1. amorphous Hf62In18N12Li8 oxide: ML-r2SCAN with HSE06's shift (remark: a learned potential made the glass; this method failed a lab check) predicted Tauc gap 4.37 eV
2. a-Zr₀.₉Si₀.₁O₁.₃₃₃N₀.₄₄₄: ML-r2SCAN with HSE06's shift (remark: a learned potential made the glass; this method failed a lab check) predicted Tauc gap 3.60 eV
3. amorphous S75Bi21La4 oxide: ML-r2SCAN with HSE06's shift (remark: a learned potential made the glass; this method failed a lab check) predicted Tauc gap 5.14 eV
4. a-(SiO₂)₀.₄₄₉(SrO)₀.₄₂₇(Y₂O₃)₀.₁₂₄: ML-r2SCAN with HSE06's shift (remark: a learned potential made the glass; this method failed a lab check) predicted Tauc gap 5.86 eV
5. a-Si₀.₇₁Y₀.₂₉O₀.₄₁₂N₀.₉₆₂: ML-r2SCAN with HSE06's shift (remark: a learned potential made the glass; this method failed a lab check) predicted Tauc gap 4.28 eV
6. amorphous Al70Se30 oxide: ML-r2SCAN with HSE06's shift (remark: a learned potential made the glass; this method failed a lab check) predicted Tauc gap 4.71 eV
7. a-As₁₄Sb₄₇Se₃₉ (at.%): ML-r2SCAN with HSE06's shift (remark: a learned potential made the glass; this method failed a lab check) predicted Tauc gap 0.67 eV
8. a-Ga₂₂In₁₃Te₆₅ (at.%): ML-r2SCAN with HSE06's shift (remark: a learned potential made the glass; this method failed a lab check) predicted Tauc gap 0.86 eV
9. B0.54Al0.31Si0.15O1.575 glass: ML-r2SCAN with HSE06's shift (remark: a learned potential made the glass; this method failed a lab check) predicted Tauc gap 7.14 eV
10. Ga0.46Zr0.45Ti0.09O1.77 glass: ML-r2SCAN with HSE06's shift (remark: a learned potential made the glass; this method failed a lab check) predicted Tauc gap 4.56 eV
11. amorphous Y63Al37 oxide: ML-r2SCAN with HSE06's shift (remark: a learned potential made the glass; this method failed a lab check) predicted Tauc gap 5.52 eV
12. amorphous Ge2Na74Se24: ML-r2SCAN with HSE06's shift (remark: a learned potential made the glass; this method failed a lab check) predicted Tauc gap 1.87 eV
13. a-Ag₆Ge₁₂Se₄₉S₃₃ (at.%): ML-r2SCAN with HSE06's shift (remark: a learned potential made the glass; this method failed a lab check) predicted Tauc gap 1.40 eV
14. a-(Al₂O₃)₀.₃₈₅(SiO₂)₀.₃₃₈(B₂O₃)₀.₁₅₄(SrO)₀.₁₂₃: ML-r2SCAN with HSE06's shift (remark: a learned potential made the glass; this method failed a lab check) predicted Tauc gap 6.36 eV
15. amorphous Nb42Sn36Si22 oxide: ML-r2SCAN with HSE06's shift (remark: a learned potential made the glass; this method failed a lab check) predicted Tauc gap 4.15 eV
16. amorphous S68Ge32 oxynitride with 14% N: ML-r2SCAN with HSE06's shift (remark: a learned potential made the glass; this method failed a lab check) predicted Tauc gap 4.61 eV
17. a-(K₂O)₀.₂₉₂(SiO₂)₀.₅₄(P₂O₅)₀.₁₀₉(Na₂O)₀.₀₅₈: ML-r2SCAN with HSE06's shift (remark: a learned potential made the glass; this method failed a lab check) predicted Tauc gap 5.90 eV
18. a-(HfO₂)₀.₈₄(ZrO₂)₀.₀₉(SiO₂)₀.₀₇: ML-r2SCAN with HSE06's shift (remark: a learned potential made the glass; this method failed a lab check) predicted Tauc gap 5.45 eV
19. amorphous Te39Sn31Ga15Zn15 oxide: ML-r2SCAN with HSE06's shift (remark: a learned potential made the glass; this method failed a lab check) predicted Tauc gap 3.27 eV
20. a-Sc₀.₄Ti₀.₃₅B₀.₂₅O₀.₅₄₅N₀.₇₅₃: ML-r2SCAN with HSE06's shift (remark: a learned potential made the glass; this method failed a lab check) predicted Tauc gap 3.14 eV
21. a-Si₃₈As₁₀Te₅₂ (at.%): ML-r2SCAN with HSE06's shift (remark: a learned potential made the glass; this method failed a lab check) predicted Tauc gap 1.10 eV
22. amorphous Si72Al28 oxynitride with 77% N: ML-r2SCAN with HSE06's shift (remark: a learned potential made the glass; this method failed a lab check) predicted Tauc gap 4.77 eV
23. a-(SiO₂)₀.₆₁₅(P₂O₅)₀.₁₁₇(BaO)₀.₂₂₃(GeO₂)₀.₀₄₅: ML-r2SCAN with HSE06's shift (remark: a learned potential made the glass; this method failed a lab check) predicted Tauc gap 6.48 eV
24. a-Ge₂₃Sb₁₇Te₃₀Se₃₀ (at.%): ML-r2SCAN with HSE06's shift (remark: a learned potential made the glass; this method failed a lab check) predicted Tauc gap 0.88 eV